Surrogate-model predictions

| compound | symmetry | system | method | remark | result |
|---|---|---|---|---|---|
| diamond-cubic Ge | - | nearest-neighbor pair of substitutional C on the Ge sublattice and Ag substituting for Ge | ML-HSE06 | - | charge-conserving binding energy for Ag_Ge(-1) + C_Ge(0) → Ag_Ge–C_Ge(-1) 0.66 eV |
| wurtzite ZnO | - | As atom occupying a Zn site paired with substitutional Mo on the Zn sublattice | surrogate HSE06 | - | binding energy (attraction positive) for As_Zn(+1) + Mo_Zn(+1) + e⁻ → As_Zn–Mo_Zn(+1) 0.14 eV |
| silicon | - | one Cu atom in an interstitial position paired with a single Cu interstitial at nearest-neighbour distance | ML-predicted HSE06 | - | charge-neutral pair binding energy 0.63 eV |
| TiO2 | - | Se interstitial carrying total charge +4, rutile | ML-r2SCAN | - | migration barrier 1.41 eV |
| In2O3 | - | interstitial Ge atoms in charge state +4, bixbyite | ML-estimated r2SCAN | - | energy barrier for diffusion (excluding formation) 1.5 eV |
| ferroelectric orthorhombic hafnium dioxide | - | defect pair of a substitutional molybdenum impurity at the hafnium site and a vanadium interstitial defect | ML-predicted HSE06 hybrid DFT | shallow levels aren't counted | (0/−1) level relative to the valence band maximum 4.33 eV |
| wurtzite GaN | - | interstitial Mn atom next to Zn occupying one Ga site | ML-estimated HSE06 | - | binding energy for Zn_Ga(-1) + Mn_i(+3) → Zn_Ga–Mn_i(+2) 2.27 eV |
| BN | - | Y interstitial in charge state +3, zinc-blende | ML-HSE06 | - | hopping barrier for long-range diffusion 2.72 eV |
| zinc-blende GaAs | - | complex of a single Mn interstitial and Ge occupying one Ga site at nearest-neighbour separation | ML-HSE06 | - | binding energy (positive if they attract) (Ge_Ga(+1) + Mn_i(0) + e⁻ → Ge_Ga–Mn_i(0)) 0.14 eV |
| 4H-SiC | - | Be on Si's site next to interstitial Cu | ML-HSE06 | - | binding energy of the -1 complex 2.29 eV |
| wurtzite AlN | P63mc | complex of an As_N substitution and an In_Al substitution | ML-HSE06 | shallow levels aren't counted | (+2/+1) level measured from the valence band maximum 0.8 eV |
| CuAu-I ordered InGaAs2 | P-4m2 | Nb-on-Ga substitution adjacent to a single Ge atom replacing In, an ordered alloy | ML-HSE06 | shallow levels aren't counted | +3/+1 charge-state transition energy above the VBM 0.07 eV |
| diamond | - | one Be atom in an interstitial position paired with substitutional N on the C site at nearest-neighbour distance | ML-HSE06 | - | binding energy associated with N_C(0) + Be_i(+1) → N_C–Be_i(+1) 2.28 eV |
| quartz-type GeO2 | - | Ag replacing a Ge atom next to a Cu atom occupying a Ge site | ML-predicted HSE06 | shallow levels aren't counted | ε(-3/-4) above the valence band maximum 4.28 eV |
| monoclinic ZrO2 | P21/c | 1NN complex of Nb substituting for Zr with substitutional C on the Zr site | estimated HSE06 | shallow levels aren't counted | -1/-2 level, VBM-referenced 4.24 eV |
| α-Al2O3 | - | hydrogen interstitial beside lithium replacing an aluminum atom | ML-HSE06 | - | binding energy of the neutral pair 6.26 eV |